These calculated values have been blurred a little, so none is exact.

For Mo Σ9(114) GB + O_i (site 1) + C_i (site 3), the segregation energy per defect expected from approximate r²SCAN is about -1.53 eV.
Property: valence offset (film less substrate); system: Ga7Te10(01-12) on a K2PdCl4(201) substrate; approximate r2SCAN+rVV10 with HSE06 band edges value: about 1.8 eV.
Question: For LuSi on Ge(001), what is the electron barrier in approximate r2SCAN with HSE06 band edges? Answer: about 0.45 eV.
For S on As's site next to a vacancy of Ga in zinc-blende GaAs (F-43m) (remark: v_Ga can rearrange into a lower defect), the binding energy (positive if they attract) (between neutral defects) expected from approximate HSE06 is about 1.50 eV.
Entry for AlAs(111)A on a CaAgP(10-10) substrate: approximate r2SCAN+rVV10 with HSE06 band edges conduction offset (film less substrate) = about 0.59 eV.
Method: approximate r²SCAN; property: metastable transition level above valence band (+1/0); structure: a defect pair of an Al atom occupying a Zn lattice site and a Zn vacancy in indium gallium zinc oxide (#10, an ordered alloy); value: -0.33 eV.
Turning to a defect pair of a C atom occupying an As lattice site and a Mg atom occupying a Ga lattice site in cubic gallium(III) arsenide, the approximate r²SCAN lowest energy found relative to the nearest pair (charge -2, 4.7 Å apart) amounts to about 0.26 eV.
We report the approximate HSE06 transition level above valence band (+2/0) for a defect pair of a C atom occupying a Ga lattice site and H at an interstitial site in wurtzite gallium(III) nitride as about 2.05 eV.
The approximate r²SCAN result for the vacancy formation energy of migration of the Sn_Pt–V_Pt pair in fcc platinum (#225) is about 0.54 eV.
[approximate r²SCAN] The transition level above valence band (0/-1) for a defect pair of a B atom occupying a C lattice site and a vanadium atom occupying a Si lattice site in 4H-carborundum is 1.72 eV.
For reference, the approximate HSE06 metastable transition level below conduction band (+1/0) for a defect pair of a Si atom occupying an In lattice site and an In vacancy in bixbyite indium sesquioxide (#206) (remark: the host may rearrange around Si_In–v_In(+1)) is about 0.12 eV.
Approximate HSE06 predicts the binding energy (positive if they attract) (between neutral defects) for a defect pair of a La vacancy and an O vacancy in rhombohedral lanthanum aluminum oxide to be about 7.82 eV.
The table lists the approximate HSE06 with spin–orbit coupling electron barrier from the first layer into the second for Al0.125Ga0.875As0.625P0.375/GaAs grown on GaAs(001) as -0.42 eV.
The value we adopt for the approximate r2SCAN with HSE06 band edges hole barrier of PtSi on a ZnSe(110) substrate (remark: this method failed a lab check: a barrier's change between two contacts on one III–V crystal; this method failed a lab check: a barrier's change between two nitrides or other such compounds on Si or Ge) is about 1.62 eV.
